Estimated by a model fitted to DFT

film of tantalum nitride (100) (Fm3̄m) on YIr₂(111) (Fd3̄m)
functional: ML-estimated r2SCAN+rVV10
separation work: 2.8 J/m^2

Pbcn Mo2C(010) on P6/mmm ZrB2(10-11)
functional: ML-estimated r2SCAN+rVV10
separation work: 4.4 J/m^2

film of CaTi₂O₄(021) (Cmcm) on Nb₃B₄(001) (Immm)
functional: ML-estimated r2SCAN+rVV10
separation work: 3.2 J/m^2

film of cobalt disilicide (110) (Fm3̄m) on tantalum nitride (101̄0) (P6̄2m)
functional: ML-estimated r2SCAN+rVV10
separation work: 3.7 J/m^2

film of thallium indium diselenide (110) (I4/mcm) on ceria(111) (Fm3̄m)
functional: ML-estimated r2SCAN+rVV10
separation work: 0.6 J/m^2

film of beryllium oxide (101̄0) (P6₃mc) on thallium bismuth telluride (0001) (R3̄m)
functional: ML-estimated r2SCAN+rVV10
separation work: 0.3 J/m^2

film of ruthenium aluminide (111) (Pm3̄m) on HZO(001) (P2₁) [ferroelectric hafnia (100)]
functional: ML-estimated r2SCAN+rVV10
remark: this method failed a lab check: work of separation
separation work: 2.1 J/m^2

film of dirhodium phosphide (111) (Fm3̄m) on aluminum(111) (Fm3̄m)
functional: ML-estimated r2SCAN+rVV10
separation work: 3 J/m^2

film of YIr₂(110) (Fd3̄m) on Cu₂SnTe₃(010) (Imm2)
functional: ML-estimated r2SCAN+rVV10
separation work: 2.4 J/m^2

film of niobium arsenide (001) (I4₁md) on neodymium disulfide (100) (P2₁/c)
functional: ML-estimated r2SCAN+rVV10
remark: this method failed a lab check: work of separation
separation work: 2 J/m^2

film of bismuth vanadate (010) (Pbcn) on magnesium germanium nitride (100) (Pna2₁)
functional: ML-estimated r2SCAN+rVV10
separation work: 1.3 J/m^2

film of bismuth oxyselenide (101) (I4/mmm) on cadmium chloride (0001) (R3̄m)
functional: ML-estimated r2SCAN+rVV10
separation work: 0.3 J/m^2